1. BaAl2ThO6 in P-1, No. 2: ML-DFT-r2SCAN static permittivity 16.6
2. Sn(100)/1L MoTe2 contact: ML-r²SCAN+rVV10 unrelaxed work of separation 0.42 J/m²